ML-r2SCAN+rVV10 gives a film of rhombohedral copper aluminum oxide (01-12) on cubic trimolybdenum silicide (100) (remark: this method failed a lab check) a work of separation per unit area of 1.88 J/m².
ML-r2SCAN+rVV10 predicts that a film of trigonal selenium(10-10) on cubic tellurium(111) (remark: this method failed a lab check) has a work of separation per unit area of 0.31 J/m².
ML-r2SCAN+rVV10 gives a film of tetragonal magnesium fluoride (110) on orthorhombic AlGaN₂(100) [wurtzite (11-20)] (remark: this method failed a lab check) a work of separation per unit area of 1.20 J/m².
ML-r2SCAN+rVV10 predicts that a film of tetragonal InGaSb₂(100) [zincblende (110)] on tetragonal barium tritelluride (101) (remark: this method failed a lab check) has a work of separation per unit area of 0.53 J/m².
ML-r2SCAN+rVV10 gives a film of tetragonal HfSiS(001) on cubic hafnium oxide (111) (remark: this method failed a lab check) a work of separation per unit area of 0.51 J/m².
ML-r2SCAN+rVV10 predicts that Fm-3m SrF2(111) on C2/c Lu2SiO5(10-1), fit 2 (remark: this method failed a lab check) has a work of separation per unit area of 0.99 J/m².
ML-r2SCAN+rVV10 gives Fm-3m PrH2(111) on Fm-3m HfO2(111) (remark: this method failed a lab check) a work of separation per unit area of 1.20 J/m².
ML-r2SCAN+rVV10 gives a film of tetragonal Nb₂₁S₈(110) on rhombohedral calcium hexafluoroplatinate (01-12) (remark: this method failed a lab check) a work of separation per unit area of 4.96 J/m².
ML-r2SCAN+rVV10 predicts that P63mc MgTe(10-10) on Fm-3m CdO(100) (remark: this method failed a lab check) has a work of separation per unit area of 0.88 J/m².
ML-r2SCAN+rVV10 gives a film of cubic cobalt chromite (100) on cubic germanium(111) (remark: this method failed a lab check) a work of separation per unit area of 1.73 J/m².
ML-r2SCAN+rVV10 gives a film of body-centered tetragonal indium(101) on hexagonal AuSn(10-10) (remark: this method failed a lab check) a work of separation per unit area of 1.20 J/m².
ML-r2SCAN+rVV10 gives a film of cubic barium oxide (100) on CaFe2O4-type strontium indate (001) (remark: this method failed a lab check) a work of separation per unit area of 0.97 J/m².
ML-r2SCAN+rVV10 gives a film of Heusler Co₂FeSi(110) on cubic silicon(110), coincidence cell 2 (remark: this method failed a lab check) a work of separation per unit area of 3.46 J/m².
ML-r2SCAN+rVV10 gives a film of δ-Ni₂Si(100) on cubic potassium magnesium fluoride (100) (remark: this method failed a lab check) a work of separation per unit area of 0.82 J/m².
ML-r2SCAN+rVV10 gives a film of orthorhombic strontium hafnate (010) on tetragonal tin dioxide (100) (remark: this method failed a lab check) a work of separation per unit area of 1.65 J/m².
ML-r2SCAN+rVV10 predicts that a film of fcc rhodium(100) on cubic vanadium dihydride (110) (remark: this method failed a lab check) has a work of separation per unit area of 4.24 J/m².
ML-r2SCAN+rVV10 predicts that R-3m KYS2(10-14) on Pm-3m MgAg(110) (remark: this method failed a lab check) has a work of separation per unit area of 0.77 J/m².
ML-r2SCAN+rVV10 predicts that a film of α-CdP₂(100) on cubic germanium telluride (110) (remark: this method failed a lab check) has a work of separation per unit area of 0.58 J/m².
ML-r2SCAN+rVV10 gives a film of cubic lanthanum hexaboride (111) on orthorhombic nickel monosilicide (001) (remark: this method failed a lab check) a work of separation per unit area of 2.01 J/m².
ML-r2SCAN+rVV10 predicts that a film of α-MoGe₂(100) on monoclinic magnesium molybdate (110) (remark: this method failed a lab check) has a work of separation per unit area of 0.68 J/m².
ML-r2SCAN+rVV10 predicts that a film of hexagonal silver cobalt oxide (0001) on tetragonal bismuth oxyselenide (101), coincidence cell 4 (remark: this method failed a lab check) has a work of separation per unit area of 1.37 J/m².
ML-r2SCAN+rVV10 gives a film of orthorhombic InGaN₂(010) [wurtzite (10-10)] on tetragonal cadmium silicon arsenide (110) (remark: this method failed a lab check) a work of separation per unit area of 1.67 J/m².
ML-r2SCAN+rVV10 predicts that Pm-3m LaAlO3(110) on Fd-3m Lu2Sn2O7(110) (remark: this method failed a lab check) has a work of separation per unit area of 1.37 J/m².
ML-r2SCAN+rVV10 predicts that a film of hexagonal titanium(10-10) on rhombohedral bismuth selenide (0001) (remark: this method failed a lab check) has a work of separation per unit area of 3.03 J/m².